Wherever a method is named below, the value is a machine-learned estimate of what it would give, not a calculation or measurement. Some random noise has been added.

Going by ML-predicted HSE06, the total vacancy-dopant binding energy for a vacant site bordered by three Te and one Se in substitutional positions in diamond-cubic germanium (remark: all defects neutral) should be 9.0 eV.
Note on an interstitial iron atom adjacent to an interstitial vanadium atom in Si: binding energy Eb (neutral defects, positive = bound) with ML-predicted HSE06 is 1.8 eV.
The ML-predicted HSE06 data give the binding energy (positive if they attract) (between neutral defects) for Ag on Ge's site next to Br on Ge's site in zinc-blende SiGe (F-43m, an ordered alloy) as 1.5 eV.
In the ML-predicted HSE06 description of interstitial Mn next to interstitial O in zinc-blende SiGe (F-43m, an ordered alloy), the association energy (neutral pair from neutral constituents, positive = bound) is about 0.7 eV.
Within the ML-predicted HSE06 approximation, the binding energy (positive if they attract) (between neutral defects) for an yttrium–calcium defect pair (Y(Ge)–Ca(Si)) in zinc-blende Si0.5Ge0.5 (compositionally ordered alloy) takes the value 2.3 eV.
For O on Ge's site next to Y on Ge's site in diamond-cubic Ge (Fd-3m), the E_bind for neutral defects (> 0 is attractive) at the ML-predicted HSE06 level of theory is 3.2 eV.
The complex binding energy (> 0 is attractive) for neutral defects for a pair made of interstitial Pt and interstitial N in Si-I, according to ML-predicted HSE06, is about 1.8 eV.
Result for the complex formed when S at an interstitial site joins the Ga2V cluster in silicon, ML-predicted HSE06 level, neutral-interstitial binding energy: 5.87 eV.
Using ML-predicted HSE06, we find that the binding energy (isolated defects minus complex) for neutral pair from neutral constituents for Cr on Si's site next to interstitial Ni in zinc-blende SiGe (F-43m, an ordered alloy) is about 1.5 eV.
The incremental interstitial binding energy for a single O interstitial added to a vacancy with one Sn on neighbouring lattice sites in diamond-cubic germanium (remark: all defects neutral), according to ML-predicted HSE06, is 1.0 eV.
Note that the ML-predicted HSE06 binding energy (positive if they attract) (between neutral defects) for the Cr_Ge-V_Si associate in zinc-blende SiGe (F4̄3m, no. 216, an ordered alloy) is 2.2 eV.
Q: What is the ML-predicted HSE06 E$_{bind}$ for neutral pair from neutral constituents (positive if bound) for the C-Re pair (C$_\text{Si}$–Re$_\text{Ge}$) in zinc-blende Si$_{0.5}$Ge$_{0.5}$ (an ordered alloy)? A: 0.8 eV.
Note that the ML-predicted HSE06 pair binding energy (neutral defects, positive means attraction) for the P-Hf pair (P_Ge–Hf_i) in germanium is 0.9 eV.
For a system consisting of chlorine on a lattice site neighboring nitrogen on a lattice site (Cl<sub>Ge</sub>–N<sub>Ge</sub>) in Ge, the ML-predicted HSE06 binding energy (positive if they attract) (between neutral defects) is about 1.8 eV.
The ML-predicted HSE06 data give the attachment energy (one extra neutral interstitial joining a neutral cluster, positive if bound) for the S3V complex in silicon with a single Co interstitial attached as about 1.7 eV.
The value we adopt for the ML-predicted HSE06 incremental interstitial binding energy of a dopant-vacancy complex of composition N2V in Ge (germanium) with an extra Zn atom between lattice sites attached (remark: all defects neutral) is 3.8 eV.
